Surrogate-model predictions

{"compound": "WC (11-20) on a PrB6 (111) substrate", "method": "ML-estimated r2SCAN+rVV10", "work per unit area to separate the interface into two free surfaces [J/m2]": 3.41}
{"compound": "rhombohedral MoS2 (0001) on an AlInN2 (110) [wurtzite (10-10)] substrate", "method": "ML-estimated r2SCAN+rVV10", "work per unit area to separate the interface into two free surfaces [J/m2]": 0.65}